Within ML-r2SCAN, Cu₃Zn₂Ga (space group #157) is found to have a vF,rms of 11.9 ×10⁵ m/s. Within ML-r2SCAN, CrSb₂Sn₄ (space group #166) is found to have a vF,rms of 7.08 ×10⁵ m/s. Within ML-r2SCAN, TaMn₂Nb₁₂W (space group #164) is found to have a vF,rms of 3.43 ×10⁵ m/s. Hf5Mn4V (space group P4/mmm) was studied in ML-r2SCAN, where its vF,rms equals 2.73 ×10⁵ m/s. Within ML-r2SCAN, ScMgCoNi (space group #99) is found to have a vF,rms of 4.09 ×10⁵ m/s. Within ML-r2SCAN, Mg₃GaCo₂Ru₆ (space group #71) is found to have a vF,rms of 3.58 ×10⁵ m/s. Sr2TiGa2 (space group Immm) was studied in ML-r2SCAN, where its vF,rms equals 3.00 ×10⁵ m/s. Within ML-r2SCAN, BaNi₄Ge₁₂ (space group #204) is found to have a vF,rms of 4.22 ×10⁵ m/s. ZrMn4SiGe3Pt11 (space group F-43m) was studied in ML-r2SCAN, where its vF,rms equals 3.83 ×10⁵ m/s. La₃Al₈CoAs₂Au₂₄ (space group #62) was studied in ML-r2SCAN, where its vF,rms equals 4.88 ×10⁵ m/s. Ta₄Nb₅Pt₂ (space group #12) was studied in ML-r2SCAN, where its vF,rms equals 3.71 ×10⁵ m/s. Within ML-r2SCAN+rVV10, Ca₄Bi₃ (space group #220) is found to have a vF,rms of 2.52 ×10⁵ m/s. Within ML-r2SCAN+U, Ca3LaMn4O12 (space group P-3m1) is found to have a vF,rms of 4.82 ×10⁵ m/s. Within ML-r2SCAN, Sr9Zn7Ag2O2 (space group Cmc21) is found to have a vF,rms of 3.17 ×10⁵ m/s. Within ML-r2SCAN, Ni₆Ge₂P₂Ir (space group #123) is found to have a vF,rms of 3.99 ×10⁵ m/s. Within ML-r2SCAN, Ba2AgIn3Bi4 (space group P-4m2) is found to have a vF,rms of 8.1 ×10⁵ m/s. Within ML-r2SCAN, AsPRu₄ (space group #5) is found to have a vF,rms of 2.68 ×10⁵ m/s. Within ML-r2SCAN, Rh₄Zn₂GaSn (space group #123) is found to have a vF,rms of 8.6 ×10⁵ m/s. Within ML-r2SCAN, Y₂Zr₂ScRu₂ (space group #187) is found to have a vF,rms of 2.60 ×10⁵ m/s. Within ML-r2SCAN, NiAuBi (space group #63) is found to have a vF,rms of 5.68 ×10⁵ m/s. Within ML-r2SCAN, Te5TiIr6 (space group C2/m) is found to have a vF,rms of 3.53 ×10⁵ m/s. Ti₄As₂S (space group #148) was studied in ML-r2SCAN, where its vF,rms equals 2.22 ×10⁵ m/s. ScTiZnGa (space group #65) was studied in ML-r2SCAN, where its vF,rms equals 3.39 ×10⁵ m/s. GdY₆Zr₂B₆Ru₃ (space group #5) was studied in ML-r2SCAN, where its vF,rms equals 2.29 ×10⁵ m/s. Sr₉In₄N (space group #87) was studied in ML-r2SCAN, where its vF,rms equals 2.48 ×10⁵ m/s. Within ML-r2SCAN, YbCo2 (space group Fd-3m) is found to have a vF,rms of 2.24 ×10⁵ m/s. Within ML-r2SCAN, Ca₃HfTi₂Au₃ (space group #164) is found to have a vF,rms of 2.43 ×10⁵ m/s. Within ML-r2SCAN, NbNi₇Ge₆Pd₃Pt₅ (space group #8) is found to have a vF,rms of 3.00 ×10⁵ m/s. MnCoRuAl (space group F-43m) was studied in ML-r2SCAN, where its vF,rms equals 3.02 ×10⁵ m/s. Within ML-r2SCAN, Ba₂Sr₂Pt (space group #123) is found to have a vF,rms of 4.23 ×10⁵ m/s. Within ML-r2SCAN, Ti₃In₅ (space group #123) is found to have a vF,rms of 3.56 ×10⁵ m/s. Ca₄Mg₃Cu₂ (space group #12) was studied in ML-r2SCAN, where its vF,rms equals 5.01 ×10⁵ m/s.